Surrogate-model predictions

formula; theory; remark; result
hexagonal Ti3Se4(10-10)/orthorhombic CdP2(010); ML-estimated r2SCAN+rVV10; this method failed a lab check: work of separation; work of separation per unit area 1.13 J m⁻²
cubic ScPt3(110)/orthorhombic AuSn4(110); ML-estimated r2SCAN+rVV10; -; work of separation per unit area 3.11 J m⁻²
rhombohedral CaCO3(21-34)/C54 RuAl2(001); ML-estimated r2SCAN+rVV10; -; work of separation per unit area 0.71 J m⁻²
Bi(0001) deposited on B-terminated aluminium diboride-type TiB2(0001); ML-estimated r2SCAN+rVV10; this method has passed no lab check, and failed one on pairs that react; interface separation energy 1.44 J m⁻²
Imm2 Cu2SnTe3(010) on I-42d CuGaS2(110); ML-estimated r2SCAN+rVV10; this method failed a lab check: work of separation; work of separation per unit area 0.39 J m⁻²
Pm-3m Ti3AlN(100) on Pnma Cr3C2(101); ML-estimated r2SCAN+rVV10; -; work of separation per unit area 4.09 J m⁻²
Ga(010) deposited on monazite-type LaPO4(010); ML-estimated r2SCAN+rVV10; this method failed a lab check: a work of adhesion's change between two substrates; interface separation energy 0.51 J m⁻²
hexagonal close-packed Lu(0001)/body-centered cubic K(111); ML-estimated r2SCAN+rVV10; -; work of separation per unit area 0.76 J m⁻²
P4/mmm CoPt(001) on R-3m CuAlO2(11-20); ML-estimated r2SCAN+rVV10; this method failed a lab check: work of separation; work of separation per unit area 1.57 J m⁻²
In(101) deposited on Mo-terminated A15-type Mo3Si(110); ML-estimated r2SCAN+rVV10; this method has passed no lab check, and failed one on pairs that react; interface separation energy 3 J m⁻²
hexagonal ZrB2(0001)/CrSi2-type TaGe2(0001); ML-estimated r2SCAN+rVV10; -; work of separation per unit area 4.35 J m⁻²
NiAs-type RhTe(10-10)/cubic GaP(110); ML-estimated r2SCAN+rVV10; this method failed a lab check: work of separation; work of separation per unit area 1.5 J m⁻²
cubic Co3O4(110)/monoclinic Pb2O3(100); ML-estimated r2SCAN+rVV10; -; work of separation per unit area 1.34 J m⁻²
trigonal GeO2(10-10)/trigonal MgI2(0001); ML-estimated r2SCAN+rVV10; -; work of separation per unit area 0.22 J m⁻²
A15 W(110)/tetragonal Nb5Se4(110); ML-estimated r2SCAN+rVV10; -; work of separation per unit area 2.77 J m⁻²
Pnma PdGe(101) on Fm-3m Al(100); ML-estimated r2SCAN+rVV10; -; work of separation per unit area 2.36 J m⁻²